Machine-learning estimates, not calculations

tungsten(110) coating on lanthanum indate (001) (orthorhombic perovskite structure) | ML-predicted r2SCAN+rVV10 (remark: this method failed a lab check: a work of adhesion's change between two substrates) | work of separation 2.8 J/m²